Estimates, from a fitted model

For each compound: ML-estimated room-temperature thermal conductivity [W/(cm K)]; ML-estimated volume per atom [Å³]
Cu<sub>2</sub>SnO<sub>4</sub> is 0.058 11.11
KAg<sub>5</sub>Pb<sub>3</sub>Se<sub>6</sub> is 0.00309 25.2
Fe<sub>3</sub>Ga<sub>5</sub>S<sub>12</sub> is 0.0383 19.89
Ba<sub>9</sub>H<sub>6</sub>WO<sub>3</sub> is 0.0099 27.1
F5RbSn2 is 0.0086 19.09
NiHgS<sub>2</sub> is 0.0223 18.51
NiSb<sub>3</sub> is 0.213 23.1
KBiTe<sub>2</sub> is 0.0078 36.3
LaCuTaO is 0.084 17.42
Tm<sub>2</sub>Zn<sub>3</sub>Ge<sub>2</sub>O<sub>10</sub> is 0.0370 12.12
Na<sub>2.4</sub>Ag<sub>0.6</sub>BO<sub>3</sub> is 0.0154 12.73
Cs3Bi2Br5.32I3.68 is 0.00212 41.9
As<sub>0.1</sub>Sb<sub>0.9</sub> is 0.088 29.3
PrPTe [Pnma] is 0.0165 26.1
SrCu<sub>2</sub>S<sub>2</sub> is 0.0156 18.63
LaDy<sub>3</sub>Se<sub>6</sub> [P2<sub>1</sub>/m] is 0.0110 26.2
GdZn<sub>2</sub>Sb<sub>2</sub> is 0.063 24.9
Ge<sub>0.99</sub>Tl<sub>0.01</sub> is 0.129 22.9
KTl2I3 is 0.00342 40.5
CoHgPd is 0.245 15.39
Sc0.03Ga0.97N is 0.51 11.64
Ba1.76La0.001F1.24 [Fm-3m] is 0.0376 32.9
Cu<sub>2</sub>Ga<sub>0.06</sub>Ge<sub>0.94</sub>Se<sub>3</sub> is 0.0159 21.7
LiY<sub>0.64</sub>Lu<sub>0.36</sub>F<sub>4</sub> is 0.0429 11.82